{"formula": "Y0.74Al0.26O1.5 glass", "xc": "ML-r²SCAN", "remark": "a learned potential made the glass", "dielectric constant κ (static)": 16.2}
{"formula": "amorphous Ge34Sb27Te39", "xc": "ML-r²SCAN", "remark": "a learned potential made the glass", "dielectric constant κ (static)": 37.3}
{"formula": "Se37Zr63 glass", "xc": "ML-r²SCAN", "remark": "a learned potential made the glass", "dielectric constant κ (static)": 19.0}
{"formula": "Te0.66Al0.21Ti0.13O1.895 glass", "xc": "ML-r²SCAN", "remark": "a learned potential made the glass", "dielectric constant κ (static)": 17.2}
{"formula": "Si0.55Ba0.31Y0.14O1.62 glass", "xc": "ML-r²SCAN", "remark": "a learned potential made the glass", "dielectric constant κ (static)": 9.8}
{"formula": "Hf0.96Zr0.04OxNy glass (N/(N+O) = 0.28)", "xc": "ML-r²SCAN", "remark": "a learned potential made the glass", "dielectric constant κ (static)": 23.1}
{"formula": "amorphous Al82B18 oxynitride with 79% N", "xc": "ML-r²SCAN", "remark": "a learned potential made the glass", "dielectric constant κ (static)": 9.5}
{"formula": "Si0.68Al0.16Y0.16O1.84 glass", "xc": "ML-r²SCAN", "remark": "a learned potential made the glass", "dielectric constant κ (static)": 6.18}
{"formula": "Al0.68Si0.32OxNy glass (N/(N+O) = 0.17)", "xc": "ML-r²SCAN", "remark": "a learned potential made the glass", "dielectric constant κ (static)": 7.7}
{"formula": "Si0.38Y0.39Al0.23OxNy glass (N/(N+O) = 0.59)", "xc": "ML-r²SCAN", "remark": "a learned potential made the glass", "dielectric constant κ (static)": 13.8}
{"formula": "S45Sb55 glass", "xc": "ML-r²SCAN", "remark": "a learned potential made the glass", "dielectric constant κ (static)": 26.2}
{"formula": "Hf0.39Zn0.32Zr0.16La0.13O1.615 glass", "xc": "ML-r²SCAN", "remark": "a learned potential made the glass", "dielectric constant κ (static)": 19.9}
{"formula": "S88Si12 glass", "xc": "ML-r²SCAN", "remark": "a learned potential made the glass", "dielectric constant κ (static)": 4.54}
{"formula": "Al15H40N11Si34 glass (mass density 2.368 g cm⁻³)", "xc": "ML-r²SCAN", "remark": "a learned potential made the glass", "dielectric constant κ (static)": 12.1}
{"formula": "Ge21S57Se22 glass", "xc": "ML-r²SCAN", "remark": "a learned potential made the glass", "dielectric constant κ (static)": 5.83}
{"formula": "Ta0.66Si0.24Hf0.1O2.33 glass", "xc": "ML-r²SCAN", "remark": "a learned potential made the glass", "dielectric constant κ (static)": 13.1}
{"formula": "Ca0.86Ge0.07W0.07O1.21 glass", "xc": "ML-r²SCAN", "remark": "a learned potential made the glass", "dielectric constant κ (static)": 13.7}
{"formula": "amorphous Sn54In28P11Si7 oxide", "xc": "ML-r²SCAN", "remark": "a learned potential made the glass", "dielectric constant κ (static)": 13.0}
{"formula": "La0.47Ti0.35B0.18O1.675 glass", "xc": "ML-r²SCAN", "remark": "a learned potential made the glass", "dielectric constant κ (static)": 21.0}
{"formula": "Hf0.59Nb0.31Zn0.1O2.055 glass", "xc": "ML-r²SCAN", "remark": "a learned potential made the glass", "dielectric constant κ (static)": 20.2}
{"formula": "Al0.8Si0.2OxNy glass (N/(N+O) = 0.48)", "xc": "ML-r²SCAN", "remark": "a learned potential made the glass", "dielectric constant κ (static)": 9.1}
{"formula": "Sn0.56Ge0.32Si0.12O2 glass", "xc": "ML-r²SCAN", "remark": "a learned potential made the glass", "dielectric constant κ (static)": 11.0}
{"formula": "amorphous Si63Al18Zn15La4 oxide", "xc": "ML-r²SCAN", "remark": "a learned potential made the glass", "dielectric constant κ (static)": 6.07}
{"formula": "amorphous La70Al30 oxide", "xc": "ML-r²SCAN", "remark": "a learned potential made the glass", "dielectric constant κ (static)": 21.3}